Estimates, from a fitted model

# ML-estimated atomic volume [Å³]; ML-estimated heat of formation [eV/at.]
Ba6Ru2PtBr1.5Cl0.5O12, 19.37 -2.3
V2NdBa3O8, 15.71 -3.1
Li6CuC4O6, 10.71 -1.5
K5LiMn3AlP5, 23.7 -0.69
Zn0.5Mg0.5PtTeO6, 11.31 -1.3
Bi7Rb3Te12, 36.8 -0.41
V2LiSrKS7, 23.5 -1.3
Ti0.93Fe0.07O2, 10.85 -3.2
Ho2Si3Ir, 18.54 -1.0
Mn2GeN, 11.79 -0.36
Bi2K3Cl9, 30.4 -1.6
V2K3S11, 24.7 -0.9
V2AlLi6N5F4, 10.34 -1.9
B2O7Sr4, 13.99 -3.2
Rb0.08Li0.92CrO2 (R-3m), 9.13 -2.4
Cu2RbBr3, 28.4 -1.0
Ta2P3O12, 14.21 -2.7
LiZn(GeO3)(OH), 11.48 -1.9
Hf54Ru17, 19.85 -0.40
Cu13Ti3ZrRbSe15, 21.4 -0.70
GaH10N2Br5O, 15.16 -0.75
OsGa6Ca3F12, 15.93 -2.6
CuSrSO, 17.68 -1.7
Cd4ScZr3, 21.6 -0.26